Surrogate-model predictions

wurtzite beryllium monoxide (P6₃mc), migration of the Pt interstitial, net charge 0; ML-estimated HSE06; migration barrier: 0.91 eV
alpha-quartz silicon(IV) oxide, Fe_{Si}-Hᵢ pair; ML-estimated HSE06; binding energy (positive if they attract) (Fe_Si(0) + H_i(+1) → Fe_Si–H_i(+1)): 0.4 eV